Rough figures, taken from calculations and perturbed at random

* β-Ga2O3 (C2/m), C on O's site next to a vacancy of O: approximate HSE06 (remark: the host may rearrange around C_O–v_O(+4); the host may rearrange around C_O(+2)) pairing energy for C(O)^•• + V(O)^•• -> (C(O)-V(O))^•••• (positive if bound) -0.64 eV
* gallium nitride (GaN), Ca-Li pair (Ca(Ga)–Li(Ga)): approximate HSE06 pairing energy for Ca(Ga)′ + Li(Ga)′ -> (Ca(Ga)-Li(Ga))′′ (positive if bound) 0.06 eV
* bixbyite indium oxide (Ia-3), Mo-N pair (Mo(In)–N(O)): approximate HSE06 pairing energy for Fermi level at the conduction band minimum (positive if bound) 1.4 eV
* monoclinic zirconia (P21/c), Al-vacancy pair (Al(Zr)–V(O)): approximate HSE06 pairing energy for Al(Zr)′ + V(O)^× -> (Al(Zr)-V(O))′ (positive if bound) 0.1 eV
* low quartz (silica), Sn-vacancy pair (Sn(Si)–V(O)): approximate HSE06 pairing energy for Sn(Si)^× + V(O)^× -> (Sn(Si)-V(O))^× (positive if bound) 2.1 eV
* HfSiO4 (I41/amd), Al on Si's site next to B on Si's site: approximate HSE06 (remark: Al_Si–B_Si can rearrange into a lower defect) pairing energy for Al(Si)′ + B(Si)′ -> (Al(Si)-B(Si))′′ (positive if bound) -0.32 eV
* 4H-silicon carbide, P-C pair (P(Si)–C(i)): approximate HSE06 pairing energy for P(Si)^• + C(i)^× -> (P(Si)-C(i))^• (positive if bound) -0.04 eV
* monoclinic IGZO (InGaZnO4) (P2/m), Al-O pair (Al(Zn)–O(i)), ordered alloy phase: approximate HSE06 pairing energy for Al(Zn)^• + O(i)^× -> (Al(Zn)-O(i))^• (positive if bound) 0.02 eV
* theta-Al2O3 (C2/m), Hf on Al's site next to N on O's site: approximate HSE06 pairing energy for Hf(Al)′ + N(O)′ -> (Hf(Al)-N(O))′′ (positive if bound) -0.23 eV
* zinc oxide (ZnO), Cu-Na pair (Cu(Zn)–Na(Zn)): approximate HSE06 (remark: a level of Na_Zn may be missing) pairing energy for Fermi level at the conduction band minimum (positive if bound) -0.2 eV
* baddeleyite-type hafnium oxide, Ca-Cu pair (Ca(Hf)–Cu(i)): approximate HSE06 pairing energy for Ca(Hf)′′ + Cu(i)^•• -> (Ca(Hf)-Cu(i))^× (positive if bound) 1.49 eV
* 2H-tungsten disulfide (P63/mmc), Cl-vacancy pair (Cl(S)–V(S)): approximate HSE06 pairing energy for neutral pair from neutral constituents (positive if bound) 0.9 eV
* zinc selenide (ZnSe), Li-vacancy pair (Li(Zn)–V(Zn)): approximate HSE06 (remark: Li_Zn–v_Zn can rearrange into a lower defect) pairing energy for Li(Zn)′ + V(Zn)′ -> (Li(Zn)-V(Zn))′′ (positive if bound) -0.13 eV
* cubic scandium oxide, Mg-vacancy pair (Mg(Sc)–V(Sc)): approximate HSE06 (remark: Mg_Sc–v_Sc(+2) can rearrange into a lower defect; the host may rearrange around Mg_Sc–v_Sc(+2); the host may rearrange around v_Sc(+2); a lower state of v_Sc(+2) may be missing) pairing energy for Mg(Sc)^× + V(Sc)^•• -> (Mg(Sc)-V(Sc))^•• (positive if bound) 0.54 eV
* zircon-type ZrSiO4, Al-H pair (Al(Si)–H(i)): approximate HSE06 pairing energy for Al(Si)^× + H(i)^• -> (Al(Si)-H(i))^• (positive if bound) 0.55 eV
* cubic boron nitride (BN) (F-43m), Be-Mg pair (Be(B)–Mg(B)): approximate HSE06 pairing energy for Be(B)′ + Mg(B)′ -> (Be(B)-Mg(B))′′ (positive if bound) -1.06 eV